# Estimates from a network trained on simulations for real and hypothetical materials

When HoAuGa (Pnma) is calculated with ML-DFT (r2SCAN), the ε″ (interband, 3 eV) is 10.